Estimated by a model fitted to DFT

crystal  system  theory  result
monoclinic HfO2  substitutional Mg on the Hf site and Co at an interstitial site side by side  estimated HSE06  binding energy for E_F pinned at the conduction band's bottom 0.21 eV
3C-SiC  substitutional F on the Si site adjacent to the Cr interstitial  estimated HSE06  reaction energy gain for F_Si(0) + Cr_i(+1) → F_Si–Cr_i(+1) 3.15 eV